Machine-learning estimates, not calculations

Formula, Theory, Remark, Work of separation [J/m2]
Pmmn Cu3Sn(001) on Cmcm YGe(010), ML-r2SCAN+rVV10, -, 2.2
P3̄m1 Ti₂O (0001)/Pnnm OsP₂ (010) interface, ML-r2SCAN+rVV10, this method failed a lab check: work of separation, 5.6